Surrogate-model predictions

Q: What does ML-predicted r²SCAN+rVV10 give for a tetragonal W₂B(001)/cubic Fe₃Si(110) junction?
A: The work per unit area to separate the interface into two free surfaces is 5.2 J/m².

Q: What does ML-predicted r²SCAN+rVV10 give for an orthorhombic Cu₂GeTe₃(010)/cubic NbN(100) junction?
A: The work per unit area to separate the interface into two free surfaces is 0.89 J/m².

Task: estimate the ML-predicted r²SCAN+rVV10 result for P63/mmc MoS2(0001) on R-3 MgPSe3(0001).
Answer: work per unit area to separate the interface into two free surfaces 0.27 J/m²

Task: estimate the ML-predicted r²SCAN+rVV10 result for a tetragonal MoO₂(100)/W(110) [Pm3̄n] junction.
Answer: work per unit area to separate the interface into two free surfaces 3.2 J/m²

Task: estimate the ML-predicted r²SCAN+rVV10 result for a tetragonal NbGa₃(101)/hexagonal Mg(0001) junction.
Answer: work per unit area to separate the interface into two free surfaces 1.92 J/m²

Task: estimate the ML-predicted r²SCAN+rVV10 result for a monoclinic Ir₄Si₅(001)/cubic ThN(100) junction.
Answer: work per unit area to separate the interface into two free surfaces 2.67 J/m²

Q: What does ML-predicted r²SCAN+rVV10 give for a cubic HoAuSn(110)/cubic KMgH₃(110) junction?
A: The work per unit area to separate the interface into two free surfaces is 1.37 J/m².

Task: estimate the ML-predicted r²SCAN+rVV10 result for an orthorhombic RbO(001)/cubic KZnF₃(100) junction.
Answer: work per unit area to separate the interface into two free surfaces 0.44 J/m²

Task: estimate the ML-predicted r²SCAN+rVV10 result for a cubic Li₂O(111)/trigonal SrMg₂Sb₂(0001) junction.
Answer: work per unit area to separate the interface into two free surfaces 0.66 J/m²

Task: estimate the ML-predicted r²SCAN+rVV10 result for Be(0001)/TaB(101) (remark: this method has passed no lab check, and failed one on pairs that react).
Answer: reversible work per unit area to separate the interface into two free surfaces 3.35 J/m²

Q: What does ML-predicted r²SCAN+rVV10 give for a GaSe(0001) [P6̄m2]/hexagonal Na₃P(0001) junction?
A: The work per unit area to separate the interface into two free surfaces is 0.31 J/m².

Q: What does ML-predicted r²SCAN+rVV10 give for Al₃Sc(111)/NbC(110) (remark: this method has passed no lab check, and failed one on pairs that react)?
A: The reversible work per unit area to separate the interface into two free surfaces is 3.44 J/m².

Q: What does ML-predicted r²SCAN+rVV10 give for a cubic TaIr₃(100)/cubic LaPt₂(111) junction?
A: The work per unit area to separate the interface into two free surfaces is 4.18 J/m².

Task: estimate the ML-predicted r²SCAN+rVV10 result for P42/mnm RuO2(110) on I4/m Ti5Se4(110).
Answer: work per unit area to separate the interface into two free surfaces 2.43 J/m²

Q: What does ML-predicted r²SCAN+rVV10 give for Pnma TiSi(210) on Fm-3m TaC(100)?
A: The work per unit area to separate the interface into two free surfaces is 1.87 J/m².

Q: What does ML-predicted r²SCAN+rVV10 give for a cubic Ta(110)/monoclinic La₂SiO₅(010) junction (remark: this method failed a lab check: work of separation)?
A: The work per unit area to separate the interface into two free surfaces is 1.28 J/m².